Calculated results with some random noise added

Within approximate HSE06, the Al_Ge-Si_Ge complex in Ge-I is found to have a complex binding energy with E_F at mid-gap of 0.23 eV. The S_P-V_P complex in zinc-blende GaP was studied in approximate HSE06 (remark: the host may rearrange around S_P–v_P(0); S_P–v_P can rearrange into a lower defect; v_P can rearrange into a lower defect), where its binding energy for all-neutral constituents equals 2.06 eV. The nearest-neighbour configuration of an extra Ga atom between lattice sites and a single S atom replacing O in β-Ga2O3 was studied in approximate HSE06 (remark: S_O–Ga_i(+5) may not be converged), where its pair binding energy (S_O(+2) + Ga_i(+3) → S_O–Ga_i(+5)) equals -1.01 eV. F on O's site next to N on O's site in wurtzite ZnO [P63mc] was studied in approximate HSE06 (remark: F_O–N_O(+5) has rearranged away from the named sites; F_O–N_O(+5) may not be converged; the host may rearrange around N_O(+3)), where its binding energy associated with F_O(+1) + N_O(+3) + h⁺ → F_O–N_O(+5) equals -1.45 eV. Within approximate HSE06, a complex of B on the Si site and a missing Si atom in beta-SiC (remark: B_Si–v_Si can rearrange into a lower defect; v_Si can rearrange into a lower defect) is found to have a binding energy (positive if they attract) (B_Si(-1) + v_Si(-1) → B_Si–v_Si(-2)) of -0.55 eV. Within approximate HSE06, the nearest-neighbour configuration of the O interstitial and an extra O atom between lattice sites in α-quartz SiO2 [P3221] is found to have an energy lowering upon pairing, O_i(-1) + O_i(-1) → O_i–O_i(-2) of 1.14 eV. Within approximate HSE06, interstitial O with a single Al atom replacing Si as its nearest neighbour in silicon is found to have a binding energy evaluated at the conduction band's bottom of 0.16 eV. Within approximate HSE06, a nearest-neighbor pair of an Y_Al substitution and yttrium on the aluminum site in wurtzite AlN is found to have a complex binding energy, Y_Al(0) + Y_Al(+1) → Y_Al–Y_Al(+1) of -0.32 eV. Within approximate HSE06, the first-neighbour pair formed by the B-on-Si substitution and one P atom in place of a host Si atom in HfSiO4 [I41/amd] (remark: some electrons of B_Si–P_Si(-4) may be the host's own; B_Si–P_Si(-4) may not be converged; some electrons of P_Si(-3) may be the host's own) is found to have a binding energy (positive if they attract) (B_Si(-1) + P_Si(-3) → B_Si–P_Si(-4)) of -0.61 eV. The Al_Ge-Si_Ge pair in quartz-type GeO2 was studied in approximate HSE06, where its energy lowering upon pairing, Al_Ge(0) + Si_Ge(0) → Al_Ge–Si_Ge(0) equals 0.18 eV. Al occupying one Hf site paired with Mg occupying one Hf site at nearest-neighbour distance in HfZrO4 [Pc] (an ordered alloy) was studied in approximate HSE06 (remark: the host may rearrange around Al_Hf–Mg_Hf(0); the host may rearrange around Mg_Hf(0)), where its energy lowering upon pairing, Al_Hf(0) + Mg_Hf(0) → Al_Hf–Mg_Hf(0) equals 1.25 eV. Within approximate HSE06, the P_Si-H_i pair in beta-Si3N4 is found to have a binding energy evaluated at the valence band's top of -0.65 eV. The nearest-neighbour pair of Na at a site normally held by Mg and Li at a site normally held by Mg in rock-salt MgO was studied in approximate HSE06, where its pair binding energy (Li_Mg(0) + Na_Mg(0) → Li_Mg–Na_Mg(0)) equals 0.51 eV. As at a site normally held by N and substitutional Mg on the Ga site side by side in wurtzite GaN was studied in approximate HSE06 (remark: As_N–Mg_Ga can rearrange into a lower defect), where its binding energy (positive if they attract) (Fermi level at the conduction band's bottom) equals -0.04 eV. Within approximate HSE06, a complex of a F_O substitution and silicon replacing a zirconium atom in monoclinic ZrO2 is found to have a pair binding energy for a Fermi level at the host's own trapped hole's level of -0.42 eV. Within approximate HSE06, Ti at a Hf site next to a F atom at an interstitial site in monoclinic HfO2 (remark: the host may rearrange around Ti_Hf–F_i(0); Ti_Hf–F_i can rearrange into a lower defect; the host may rearrange around F_i(0); F_i can rearrange into a lower defect) is found to have a neutral complex dissociation energy of 0.48 eV.